Machine-learning estimates, not calculations

Crystal, Method, Remark, Separation work [J m⁻²]
film of tetragonal Ta2Si(101) on rhombohedral CuRhO2(01-12), ML-estimated r2SCAN+rVV10, this method failed a lab check: work of separation, 3.2
P-4m2 AlInAs2(112) [zincblende (110)] on Fd-3m ZnAl2O4(110), ML-estimated r2SCAN+rVV10, -, 1.5